Estimates for ideal, clean interfaces

the hexagonal Hf5Al3N(10-10)/marcasite-type NiSb2(110) interface was studied in surrogate r2SCAN+rVV10, where its work of separation per unit area equals 2.87 J/m².

Within surrogate r2SCAN+rVV10, the Mn5Si3-type Y5Si3(0001)/orthorhombic PtGe2(110) interface is found to have a work of separation per unit area of 2.75 J/m².